# Machine-learning estimates

Q: What does ML-r2SCAN+rVV10 with HSE06 band edges give for Rh_Bi in Bi4CuSbSeS7 (P3, trigonal) (remark: further charges may be stable)?
A: The (0/1-) charge transition level above the VBM is 0.59 eV.

Task: estimate the ML-r²SCAN result for Mn5Ca2B4 (Fmmm, orthorhombic).
Answer: bulk elastic modulus 102 GPa